Formula; Space group; System; Theory; Remark; Result
triclinic Hg2SnZr3F18; #1; -; ML-r²SCAN; -; isotopically pure average lattice thermal conductivity at 300 K (r2SCAN, BTE) 0.6 W/m·K
Fm-3m CaO(100) on Fm-3m Al(100); -; -; ML-r2SCAN+rVV10; this method failed a lab check; work of interfacial separation 0.9 J m⁻²
orthorhombic Au2LaSr; #38; (010) face; ML-r²SCAN; -; vacuum work function 2.7 eV
BaYAgTe2S; Cmcm; -; ML-r2SCAN+rVV10; -; electron band mass 0.5 m_e
monoclinic Ca3CoGe6Ir2Pd3; #8; (111) face; ML-RPBE; -; energy of adsorption of OH (GGA-RPBE) -0.7 eV
monoclinic PtSb2Mg3; #15; -; ML-r²SCAN; -; ħω_p 2.0 eV
rhombohedral Mn6Si4Rh10S35; #160; -; ML-HSE; -; estimated E_gap 0.7 eV
film of Au (111) on cubic perovskite-structured KMgF3 (110); -; -; ML-r2SCAN+rVV10 with HSE06 band edges; -; n-type SBH 4.3 eV